Estimates from a network trained on simulations for possibly hypothetical materials (not simulated directly)

amorphous arsenic-tellurium-sulfur (30 at.% As, 45 at.% Te and 25 at.% S); ML-r²SCAN+D3 (remark: a learned potential made the glass); E_form: 0.05 eV per atom
amorphous Si50La37Y13 oxynitride with 30% N; ML-DFT-r2SCAN (remark: a learned potential made the glass); E_form: -2.76 eV per atom
amorphous Ti43S29Sr28 oxynitride with 36% N; ML-DFT-r2SCAN (remark: a learned potential made the glass); E_form: -2.23 eV per atom
amorphous Si68Ti32 oxynitride with 24% N; ML-DFT-r2SCAN (remark: a learned potential made the glass); E_form: -2.42 eV per atom